Machine-learning estimates, not calculations

C on O's site next to Nb on Ga's site in beta-Ga2O3 (space group C2/m) was studied in ML-predicted HSE06, where its binding energy of the complex for C(O)•••• + Nb(Ga)•• ⇌ (C(O)–Nb(Ga))•••••• (positive = bound) equals -2.24 eV.